formula  symmetry  method  magnon energy bandwidth [meV]
CaNp3Bi4N4O9  P63/m  ML-r2SCAN meta-GGA  65